{"formula": "Pd2Sc2Si3", "sg": "Cmcm, #63", "xc": "ML-r²SCAN", "plasma energy [eV]": 2.46}